Cu2 Ni1 O6 Te1 [I212121, orthorhombic] | ML-r2SCAN+U shifted to the HSE06 gap | refractive index at 589 nm: 2.21